formula  space group  case  method  median relaxation time τ of the heat carriers [ps]
MnRuO3 (manganese ruthenium oxide)  No. 148  at 300 K  ML-r2SCAN+U  11.4
AgIn4BiSe8  P-42m  at 300 K  ML-r2SCAN+rVV10  10.2
Ba2Ca3VFe2F20  No. 6  at 300 K  ML-r2SCAN+U  2.30
K2AuPO4  No. 11  at 300 K  ML-r²SCAN  5.3
neodymium orthoborate  No. 11  at 300 K  ML-r²SCAN  3.76
Mg4As6ON12  I-43m  at 300 K  ML-r²SCAN  48
DyBi2O4I  No. 123  at 300 K  ML-r²SCAN  11.5
VFe2OF9  Cmcm  at 300 K  ML-r2SCAN+U  2.10
VSb2O5  No. 15  at 300 K  ML-r2SCAN+U  8.3
K2MnSe2 (potassium manganese selenide)  No. 72  at 300 K  ML-r²SCAN  7.6
Mg9S2F14  P-3  at 300 K  ML-r²SCAN  3.69
lithium hexahydroxostannate  No. 14  at 300 K  ML-r²SCAN  11.1
ZrCrTeO6  No. 132  at 300 K  ML-r²SCAN  13.1
Cu2MnGeTeS3  No. 8  at 300 K  ML-r²SCAN  40.0
Be3Hg3Te4S2  No. 157  at 300 K  ML-r²SCAN  12.5
Nd2ScRhO6 (neodymium scandium rhodium oxide)  No. 81  at 300 K  ML-r²SCAN  14.9